Estimates, from a fitted model

# ML-estimated mean atomic volume [Å³]; ML-estimated Debye temperature Θ_D [K]; ML-estimated formation enthalpy [eV/atom]
YbSO3: 13.03 373 -2.5
Co2H8S3P2O12: 10.50 419 -1.4
Te3As2C15O15: 16.83 204 -0.49
Zr3Ga4: 18.30 359 -0.67
Sr2Na(PO4)2: 13.15 458 -3.1
CuC2ICl3: 24.1 143 -0.18
ZnH4C4Li8: 10.25 543 -0.23
Cs2CoGe0.05Si0.95O4: 18.42 273 -2.3
Nd3IrS6Cl: 21.7 278 -1.9
Mn3Au3F22: 13.66 202 -1.8
Fe0.8Y0.2H6C4O6: 10.24 343 -0.9
MnCu2C6WSe5N6: 21.4 181 0.18
TlCdP3O6: 15.43 271 -1.9
NdBH6: 9.34 408 -0.37
Na6Tl2Sb3: 28.9 173 -0.40
CuF4Ge2N2O2S2: 16.63 241 -1.2
Tb3AsCl3: 25.5 241 -2.1
PtSe: 20.7 192 -0.32
Sm0.8Sr0.2MnO3: 11.66 475 -2.9
SrTi2Co2O8: 11.30 479 -2.6
EuH4C6B2O7: 11.79 329 -1.3
Fe7Bi10Br8O18: 18.29 206 -1.3
ZnIrF6: 12.75 240 -2.0
Sn2H15C2N9O7: 9.58 301 -0.54
NdInTe2O: 26.0 187 -1.7
B3H3Cl: 11.95 304 -0.32
Sb(TaO3)3: 12.67 389 -2.7
Zn2GeS4: 21.1 317 -0.79
V3InC: 13.39 383 -0.32
hexagonal Ho3MgInO7 (P63): 13.16 417 -3.4
C3H3O3Cl2Br: 15.12 190 -0.48
B5Ba2BrO9: 13.35 379 -2.9